Surrogate-model predictions

Within estimated r²SCAN+rVV10, the cubic SrTiO3(100)/tetragonal MnO2(101) interface is found to have a work of separation of 1.37 J m-2. Within estimated r²SCAN+rVV10, P-6m2 MoP(0001) on P42/mnm IrO2(100) is found to have a work of separation of 4.56 J m-2. Fm-3m Ir(111) on Fm-3m ScAs(100) was studied in estimated r²SCAN+rVV10, where its work of separation equals 2.84 J m-2. Within estimated r²SCAN+rVV10, rock salt-structured NaF(110) covered by Au(001) (remark: this method failed a lab check: a work of adhesion's change between two substrates) is found to have a work of separation of 0.5 J m-2. the hexagonal Al5C3N(0001)/monoclinic ZnWO4(110) interface was studied in estimated r²SCAN+rVV10, where its work of separation equals 1.46 J m-2. Within estimated r²SCAN+rVV10, C2/m MgV2O6(001) on F-43m BAs(110) is found to have a work of separation of 1.39 J m-2. Within estimated r²SCAN+rVV10, the cubic Nb(110)/cubic Rb2PtCl6(111) interface (remark: this method failed a lab check: work of separation) is found to have a work of separation of 2.06 J m-2. Within estimated r²SCAN+rVV10, the cubic ZrRh3(100)/cubic VRh3(110) interface is found to have a work of separation of 5.3 J m-2. the hexagonal TaS2(0001)/cubic BP(110) interface was studied in estimated r²SCAN+rVV10 (remark: this method failed a lab check: work of separation), where its work of separation equals 0.44 J m-2. Within estimated r²SCAN+rVV10, Fmmm Cs2P3(111) on Fd-3m C(111) is found to have a work of separation of 0.84 J m-2. Within estimated r²SCAN+rVV10, Fd-3m ZrMo2(111) on Pm-3m TaIr3(111) is found to have a work of separation of 5.85 J m-2. Within estimated r²SCAN+rVV10, Fm-3m Co(111) on P6/mmm YCo5(10-10) is found to have a work of separation of 3.91 J m-2. the cubic Ni(110)/cubic BaZrO3(110) interface was studied in estimated r²SCAN+rVV10 (remark: this method failed a lab check: work of separation), where its work of separation equals 1.77 J m-2. Within estimated r²SCAN+rVV10, the cubic Tl2PtCl6(100)/cubic BAs(100) interface is found to have a work of separation of 0.59 J m-2. the cubic Ti3InN(100)/tetragonal NbIr(110) interface was studied in estimated r²SCAN+rVV10, where its work of separation equals 4.2 J m-2. the orthorhombic Hf3AlN(001)/tetragonal Pt2Si(100) interface was studied in estimated r²SCAN+rVV10, where its work of separation equals 3.7 J m-2. Pm-3m NbO(100) on P4/mmm NbRu(101) was studied in estimated r²SCAN+rVV10, where its work of separation equals 4.7 J m-2. Fm-3m Pt(111) on P6/mmm VB2(10-11) was studied in estimated r²SCAN+rVV10, where its work of separation equals 3.83 J m-2. Within estimated r²SCAN+rVV10, Ru-terminated caesium chloride-structured RuSi(111) covered by Rh(001) (remark: this method has passed no lab check, and failed one on pairs that react) is found to have a work of separation of 4.11 J m-2. Within estimated r²SCAN+rVV10, R-3m As(0001) on R-3m RbLuS2(0001) (remark: this method failed a lab check: work of separation) is found to have a work of separation of 0.29 J m-2. Within estimated r²SCAN+rVV10, the cubic LaH2(111)/hexagonal Nb3S4(10-10) interface is found to have a work of separation of 1.82 J m-2. the orthorhombic Hf3AlN(001)/rhombohedral GeTe(11-20) interface was studied in estimated r²SCAN+rVV10 (remark: this method failed a lab check: work of separation), where its work of separation equals 2.14 J m-2. the orthorhombic Ag2BaSnSe4(001)/orthorhombic Ba2ZnSb2(010) interface was studied in estimated r²SCAN+rVV10, where its work of separation equals 0.64 J m-2. the hexagonal SrAs(10-10)/cubic NaBr(100) interface was studied in estimated r²SCAN+rVV10, where its work of separation equals 0.53 J m-2.